Values estimated by a neural network (not first-principles results).

Ta6AlCo (Aem2) | ML-DFT (r2SCAN) | volume per atom 16.7 Å^3/atom